Estimates, from a fitted model

compound | ML-estimated band gap [electron volts]
As0.079Ga0.88In0.12Sb0.921: 0.60
Rb3Na(WO4)2: 5.57
BaAl2Ge0.02Si0.98S6: 3.98
K3AsW3O13: 3.58
Cs2DyICl6: 3.31
Ca3Ga2P4: 1.64
CsCrSn2Se6: 1.18
Ba0.4Ca0.6Se: 3.63
LuFe2O5: 1.30
LiNi0.3Al0.2Co0.2Mn0.3O2: 1.89
NdEu0.96Pr0.04O3: 3.51
RhAs1.88Sb0.12: 0.98
K3NdAs0.2P1.8S8: 3.00
Ru0.04Ti1.96MnNiO6: 2.05
ZrSe2.7S0.3: 1.21
Sr8.007Sn0.08Ge1.963Bi7.949Se24: 0.71